Estimated by a model fitted to DFT

film of Ti₂AlC(0001) [P6₃/mmc] on ZrIr₃(100) [Pm-3m] / ML-estimated r2SCAN+rVV10 / work of separation per unit area 6.13 J/m2
film of CoAl(110) [Pm-3m] on Mg₂Ge(110) [Fm-3m] / ML-estimated r2SCAN+rVV10 (remark: this method failed a lab check: work of separation) / work of separation per unit area 2.14 J/m2